Surrogate-model predictions

surrogate r2SCAN predicts that vacancy-mediated sulfur diffusion on the oxygen sublattice in bixbyite Y2O3 (q = 0) has a migration barrier of 2.81 eV.
ML-HSE06 predicts that a nearest-neighbor O_i–F_O pair in α-quartz SiO2 in P3221, trigonal (remark: shallow levels aren't counted) has a (-1/0) defect level above the top of the valence band of 2.4 eV.
estimated r2SCAN predicts that phosphorus interstitial migration in wurtzite BeO (q = +3) has a migration barrier of 2.38 eV.
surrogate HSE06 gives manganese interstitial migration in monoclinic HfO2 (q = 0) a migration barrier of 2.64 eV.
surrogate HSE06 gives fluorine interstitial migration in anatase TiO2 (q = +1) a migration barrier of 2 eV.
ML-predicted r2SCAN gives bismuth interstitial migration in zinc-blende InP (q = -1) a migration barrier of 0.99 eV.
ML-predicted HSE06 predicts that Fe on Al's site next to Sb on Al's site in wurtzite AlN in P63mc has a binding energy E_b (positive if bound) for E_F at midgap of 0.67 eV.
estimated HSE06 predicts that a nearest-neighbor Co_i–Co_i pair in Si-I (remark: shallow levels aren't counted) has a (0/+1) defect level above the top of the valence band of 0.77 eV.
ML-estimated HSE06 predicts that vanadium in an interstitial position paired with bismuth at the carbon position in 4H-SiC in P63mc, hexagonal (remark: shallow levels aren't counted) has a (0/+1) defect level below the bottom of the conduction band of 0.99 eV.
estimated HSE06 predicts that a nearest-neighbor Ni_Zr–Hf_Zr pair in monoclinic ZrO2 (remark: shallow levels aren't counted) has a (-2/-1) defect level above the top of the valence band of 1.66 eV.
surrogate HSE06 gives a nearest-neighbor Se_O–Na_La pair in hexagonal La2O3 in P-3m1, trigonal (remark: shallow levels aren't counted) a (0/+2) defect level above the top of the valence band of 1.6 eV.
estimated HSE06 predicts that C on As's site next to Ga on As's site in zinc-blende GaAs in F-43m has a binding energy E_b (positive if bound) for E_F at midgap of 0 eV.